* SrY₆Al₆Fe₂O₂₂ [P2]: ML-r2SCAN+U shear modulus 117 GPa